Surrogate-model predictions

monoclinic hafnium dioxide, interstitial vanadium atom neighboring Ba substituting for Hf by estimated HSE06 -> complex binding energy for neutral defects (positive if bound) 5.55 eV
silicon, Ag substituting for Si next to a Cl atom at an interstitial site by surrogate HSE06 -> binding energy, neutral complex from neutral partners 1.56 eV
wurtzite ZnO (space group P63mc), nearest-neighbour pair of S at a site normally held by O and one Fe atom in an interstitial position by estimated HSE06 -> energy released by the reaction S_O(0) + Fe_i(+3) → S_O–Fe_i(+3) 0.14 eV
3C-SiC, Pd_C-Se_C pair by surrogate HSE06 -> binding energy (attraction positive) for Pd_C(+1) + Se_C(+2) → Pd_C–Se_C(+3) -0.71 eV